These calculated values have been blurred a little, so none is exact.

The approximate r²SCAN+rVV10 with HSE06 band edges result for the φ_Bp of the hexagonal titanium(10-10)/cubic germanium telluride (100) interface (remark: this method failed a lab check: a barrier's change between two metals on one substrate) is 0.26 eV.
Question: For Al on Hf's site next to Ti on Hf's site in HfO2 (Pca21), what is the double acceptor level (−/2−) above E_v in approximate PBE0? Answer: about 4.46 eV.
In the approximate r2SCAN meta-GGA description of the complex formed by a N antisite on the B site and a B-site vacancy (N_B–V_B) in h-BN (remark: v_B can rearrange into a lower defect), the E_bind (N_B^{0} + V_B^{2-} ⇌ (N_B-V_B)^{2-}, positive means attraction) is about 1.21 eV.
[approximate r²SCAN+rVV10] The unrelaxed W_sep for 1L α-In2Se3 (tetrahedral indium down) contacted by copper(100) is 0.67 J/m^2.
For the φ_Bp of the orthorhombic chromium tetraboride (001)/monoclinic tantalum pentoxide (100) interface (remark: this method failed a lab check: a barrier's change between two metals on one substrate), approximate r²SCAN+rVV10 with HSE06 band edges yields about 4.11 eV.
The predicted donor level (+/0) above E_v for Ga on Al's site next to interstitial N in wurtzite AlN (P63mc), using approximate PBE0, is 2.4 eV.
Applied to the carbon-decorated Σ5(210) grain boundary of copper (solute in interstice 2, 2-fold supercell), approximate r²SCAN (VASP, on a learned potential's structure, cutoff ev: 450, mesh ang: 32) gives the ΔE_seg per defect as about -0.66 eV.
This section concerns F on O's site next to a vacancy of Sn in rutile SnO2 (P42/mnm) (remark: F_O–v_Sn can rearrange into a lower defect), whose minimum energy found with respect to the nearest pair for charge -3 and defect–defect distance 4.26 Å in approximate r2SCAN meta-GGA is 1.67 eV.
[approximate PBE0] The E_bind (Hf_Si^{0} + F_i^{0} ⇌ (Hf_Si-F_i)^{0}, positive means attraction) for Hf on Si's site next to interstitial F in alpha-quartz SiO2 (P3221) (remark: the host may rearrange around Hf_Si–F_i(0); Hf_Si–F_i can rearrange into a lower defect; F_i can rearrange into a lower defect) is 0.8 eV.
